Ir2AgAu in #166; ML-DFT (r2SCAN); bulk modulus 215 GPa
Lu2Hf2O7 in C2/m; ML-DFT (r2SCAN); hole mass 2.3 m_e